Task: estimate the ML-G0W0 with spin-orbit coupling result for Cr₂P₂SeN₂O₈ (space group P2₁).
Answer: estimated band gap 3.8 eV

Task: estimate the ML-HSE result for ordered AlAs₀.₅P₀.₅ (space group P4̄m2).
Answer: static dielectric constant 10

Q: What does ML-r²SCAN give for LuSr on amorphous HfSiO4 with 7 O/nm² between them (remark: a learned potential made the glass)?
A: The unrelaxed work of separation is 2.6 J/m².

Task: estimate the ML-r²SCAN+U+rVV10 result for the (010) surface of La10Ni7O22 (space group Cmmm).
Answer: ionization potential 4.2 eV

Task: estimate the ML-r²SCAN result for a SbTeCl(100) slab (space group F4̄3m).
Answer: surface energy 0.1 J/m2

Q: What does ML-r²SCAN+D3 give for a-Se₆₆Si₃₄ (remark: a learned potential made the glass)?
A: The estimated gap without tail states is 2.4 eV.

Task: estimate the ML-r²SCAN+rVV10 with HSE06 band edges result for Cr (110) on a GeO₂ (100) (rutile structure) substrate.
Answer: electron barrier 0.2 eV

Task: estimate the ML-r²SCAN+rVV10 result for KBa₂O₃SbSe (space group C2/m).
Answer: bulk modulus 42 GPa

Task: estimate the ML-r²SCAN+rVV10 result for Cr (100) (Im3̄m) on top of YInO₃ (101̄0) (P6₃cm) (remark: this method failed a lab check).
Answer: work of separation 2.2 J/m²

Task: estimate the ML-r²SCAN result for the Nb₃Zr/amorphous SiO₂ interface (remark: a learned potential made the glass).
Answer: unrelaxed work of separation 2.6 J/m²

Q: What does ML-r²SCAN+rVV10 give for TiB₂ (101̄2) (P6/mmm) on top of Cu₃Ge (001) (Pmmn) (remark: this method failed a lab check)?
A: The work of separation is 3.2 J/m².

Task: estimate the ML model of a dielectric-dependent hybrid + spin-orbit coupling result for the KSbO₃–AgTaO₃ heterointerface on a (001) BiInO₃ substrate (remark: this method failed a lab check).
Answer: hole barrier from the first layer into the second -0.6 eV

Q: What does ML-r²SCAN+rVV10 with HSE06 band edges give for W on Mo's site in WMoO2S2 (space group P-6m2) (in the growth that favours it most) (remark: further charges may be stable)?
A: The formation energy with Fermi level in mid gap is 0.0 eV.

Task: estimate the ML-r²SCAN result for Y₅NbSe₄ (space group I4/m).
Answer: resistivity at 300 K 74 μΩ cm

Task: estimate the ML-r²SCAN result for Hf₂Zn₁₈In₁₂Pd₅Ru₃ (space group I4/mmm).
Answer: shear modulus 46 GPa

Q: What does ML-r²SCAN give for Ru₉Ge (space group R3̄)?
A: The estimated band gap is 0.0 eV.